Surrogate-model predictions for materials that may not exist (not first-principles results).

[ML-r2SCAN+U] MgCoP4PbO11 [P-3m1], 300 K: anharmonic phonon line width in % of frequency (heat-capacity-weighted average) = 3.56
[ML-r2SCAN+U] Fe2W2O9 [Cmc21], at 300 K: anharmonic phonon line width in % of frequency (heat-capacity-weighted average) = 3.27